Machine-learning estimates, not calculations

Within surrogate HSE06, interstitial nitrogen complexed with an interstitial manganese atom in GaN is found to have an E_bind for E_F = E_v + E_g/2 (isolated defects minus complex) of 1.41 eV.
Zinc at the gallium position complexed with cadmium at the gallium position in beta-Ga₂O₃ [No. 12] was studied in ML-estimated HSE06, where its E_bind for neutral defects (isolated defects minus complex) equals 0.47 eV.
Sulfur at the oxygen position complexed with boron at the hafnium position in monoclinic HfO₂ [No. 14] was studied in ML-estimated HSE06, where its E_bind for B_{Hf}⁻ + S_{O}⁶⁺ -> (B_{Hf}-S_{O})⁵⁺ (isolated defects minus complex) equals 5.04 eV.
Carbon at the sulfur position complexed with aluminum at the molybdenum position in 2H-MoS₂ [No. 194] was studied in ML-predicted HSE06, where its E_bind for Al_{Mo}⁻ + C_{S}⁰ -> (Al_{Mo}-C_{S})⁻ (isolated defects minus complex) equals 0.61 eV.
An interstitial cobalt atom complexed with gallium at the zinc position in ZnO was studied in ML-estimated HSE06, where its E_bind for neutral defects (isolated defects minus complex) equals -0.65 eV.
Within surrogate HSE06, an antimony vacancy complexed with carbon at the gallium position in GaSb is found to have an E_bind for C_{Ga}⁺ + V_{Sb}⁻ -> (C_{Ga}-V_{Sb})⁰ (isolated defects minus complex) of 0.94 eV.
Sulfur at the nitrogen position complexed with phosphorus at the nitrogen position in orthorhombic Si₂N₂O [No. 36] was studied in ML-estimated HSE06, where its E_bind for p-type limit, E_F = E_v (isolated defects minus complex) equals -0.58 eV.
Within ML-predicted HSE06, tin at the aluminum position complexed with phosphorus at the aluminum position in AlN is found to have an E_bind for P_{Al}⁰ + Sn_{Al}⁺ -> (P_{Al}-Sn_{Al})⁺ (isolated defects minus complex) of 0.71 eV.
Within ML-estimated HSE06, phosphorus at the silicon position complexed with germanium at the silicon position in α-quartz SiO₂ [No. 154] is found to have an E_bind for E_F = E_v + E_g/2 (isolated defects minus complex) of 0.09 eV.
Within ML-predicted HSE06, an interstitial manganese atom complexed with magnesium at the carbon position in 4H-SiC is found to have an E_bind for Mg_{C}⁰ + Mnᵢ²⁺ -> (Mg_{C}-Mnᵢ)²⁺ (isolated defects minus complex) of 2.3 eV.
Within ML-HSE06, an interstitial copper atom complexed with a tungsten vacancy in 2H-WS₂ is found to have an E_bind for V_{W}²⁻ + Cuᵢ⁺ -> (V_{W}-Cuᵢ)⁻ (isolated defects minus complex) of 1.91 eV.
Zinc at the boron position complexed with indium at the boron position in hexagonal BN was studied in estimated HSE06, where its E_bind for neutral defects (isolated defects minus complex) equals 0.49 eV.